{"formula": "La2Fe2O5", "sg": "No. 36", "case": "300 K", "xc": "ML-r²SCAN", "isotopically pure lattice thermal conductivity [W/(m K)]": 2.16}